These calculated values have been blurred a little, so none is exact.

The ΔΦBn obtained with approximate r2SCAN (Ansatz, on VASP's structure) for As for Ge in plane 4 (site 3, with 1 Ge and 3 Si as neighbours) at a contact of amorphous Ti0.50(Si,Ge)0.50 on Si0.5Ge0.5, sample 2 is about -0.53 eV.
Modelling Si on Sc's site next to a vacancy of O in cubic Sc2O3 (Ia-3) with approximate r2SCAN, one finds that the lowest obtained energy ΔE_min at 4.2 Å defect spacing and charge +3, measured from the closest-pair configuration is about 1.29 eV.
In this work, the Ev(Si₂N₂O) - Ev(InGaO₃) for the Si₂N₂O(100) [Cmc2₁]/InGaO₃(0001) [P6₃/mmc] interface at the approximate r2SCAN+rVV10 with HSE06 band edges level is 1.74 eV.
The approximate HSE06 value of the (2+/0) defect level above the top of the valence band for a nearest-neighbor Hᵢ–Zr_Y pair in bixbyite yttrium sesquioxide is about 3.5 eV.
